Output of a DFT surrogate for possibly hypothetical materials.

ML-r2SCAN+rVV10 with HSE06 band edges run on Ag (111) [Fm3̄m] deposited on B₆As (011̄2) [R3̄m] (remark: this method failed a lab check) finished: electron barrier = 1.58 eV
ML-r2SCAN+rVV10 with HSE06 band edges run on Fm-3m NiSi2(111) on P41212 TeO2(110) (remark: this method failed a lab check) finished: electron barrier = 1.84 eV
ML-r2SCAN+rVV10 with HSE06 band edges run on Pt₂Si (101) [I4/mmm] deposited on KYS₂ (101̄4) [R3̄m] (remark: this method failed a lab check) finished: electron barrier = 1.25 eV
ML-r2SCAN+rVV10 with HSE06 band edges run on TaSb₂ (201̄) [C2/m] deposited on Ba₃P₂O₈ (0001) [R3̄m] (remark: this method failed a lab check) finished: electron barrier = 5.45 eV
ML-r2SCAN+rVV10 with HSE06 band edges run on Pd₄S (001) [P4̄2₁c] deposited on YF₃ (101) [Pnma] (remark: this method failed a lab check) finished: electron barrier = 4.01 eV
ML-r2SCAN+rVV10 with HSE06 band edges run on Fm-3m Au(111) on I4/mmm Bi2O2Se(101) (remark: this method failed a lab check) finished: electron barrier = 0.06 eV
ML-r2SCAN+rVV10 with HSE06 band edges run on Nb (100) [Im3̄m] deposited on BaTiO₃ (112̄0) [R3m] (remark: this method failed a lab check) finished: electron barrier = 0.28 eV
ML-r2SCAN+rVV10 with HSE06 band edges run on Fm-3m GdSb(100) on P42/mnm MgTa2O6(100) (remark: this method failed a lab check; 4f levels left out) finished: electron barrier = 0.40 eV
ML-r2SCAN+rVV10 with HSE06 band edges run on RuB₂ (001) [Pmmn] deposited on SrSi₆N₈ (100) [Imm2] (remark: this method failed a lab check) finished: electron barrier = 2.17 eV
ML-r2SCAN+rVV10 with HSE06 band edges run on PdSi (011) [Pnma] deposited on NdRhO₃ (011) [Pnma] (remark: this method failed a lab check; 4f levels left out) finished: electron barrier = 0.80 eV
ML-r2SCAN+rVV10 with HSE06 band edges run on AuZn (110) [Pm3̄m] deposited on ZnIn₂Te₄ (001) [I4̄], lattice match 2 (remark: this method failed a lab check) finished: electron barrier = 0.72 eV
ML-r2SCAN+rVV10 with HSE06 band edges run on V (100) [Im3̄m] deposited on BaZnOS (010) [Cmcm] (remark: this method failed a lab check) finished: electron barrier = 0.49 eV
ML-r2SCAN+rVV10 with HSE06 band edges run on Fe₃C (010) [Pnma] deposited on Bi₄Si₃O₁₂ (100) [I4̄3d] (remark: this method failed a lab check) finished: electron barrier = 2.31 eV
ML-r2SCAN+rVV10 with HSE06 band edges run on Hf (0001) [P6₃/mmc] deposited on GaN (110) [F4̄3m] (remark: this method failed a lab check) finished: electron barrier = 0.61 eV
ML-r2SCAN+rVV10 with HSE06 band edges run on IrGe (001) [Pnma] deposited on Ba₃As₁₄ (010) [P2₁/c] (remark: this method failed a lab check) finished: electron barrier = 0.95 eV
ML-r2SCAN+rVV10 with HSE06 band edges run on NdTe (100) [Fm3̄m] deposited on CuGaS₂ (101) [I4̄2d] (remark: this method failed a lab check; 4f levels left out) finished: electron barrier = 0.76 eV
ML-r2SCAN+rVV10 with HSE06 band edges run on Sr (101̄1) [P6₃/mmc] deposited on BAs (110) [F4̄3m] (remark: this method failed a lab check) finished: electron barrier = 1.33 eV
ML-r2SCAN+rVV10 with HSE06 band edges run on TaN (100) [Fm3̄m] deposited on InP (111)A [F4̄3m], lattice match 2 (remark: this method failed a lab check) finished: electron barrier = 0.42 eV
ML-r2SCAN+rVV10 with HSE06 band edges run on TaSi₂ (0001) [P6₄22] deposited on ZrO₂ (110) [P2₁/c] (remark: this method failed a lab check) finished: electron barrier = 1.36 eV
ML-r2SCAN+rVV10 with HSE06 band edges run on ZrAl₃ (001) [I4/mmm] deposited on TiO₂ (101) [I4₁/amd] (remark: this method failed a lab check) finished: electron barrier = 0.13 eV
ML-r2SCAN+rVV10 with HSE06 band edges run on FeCo (110) [Pm3̄m] deposited on BaO₂ (001) [I4/mmm] (remark: this method failed a lab check) finished: electron barrier = 3.09 eV
ML-r2SCAN+rVV10 with HSE06 band edges run on P63/mmc NiSb(0001) on Pm-3m KZnF3(100) (remark: this method failed a lab check) finished: electron barrier = 2.30 eV
ML-r2SCAN+rVV10 with HSE06 band edges run on Au (110) [Fm3̄m] deposited on Lu₂WO₆ (001) [P2/c] (remark: this method failed a lab check) finished: electron barrier = 1.41 eV
ML-r2SCAN+rVV10 with HSE06 band edges run on Ag (111) [Fm3̄m] deposited on SrIn₂O₄ (001) [Pnma] (remark: this method failed a lab check) finished: electron barrier = 0.57 eV